PdCuAl2 in Fm-3m by ML-r2SCAN => modulus of rigidity 53 GPa
monoclinic K6RbSc3Te8 in C2/m, no. 12 by ML-r2SCAN+rVV10 => modulus of rigidity 7.2 GPa